Calculated results with some random noise added

approximate DFT-HSE06 predicts that a defect pair of F in an interstitial position and a vanadium-on-Si substitution in 4H-SiC has a transition level above valence band (-1/-2) of 2.37 eV.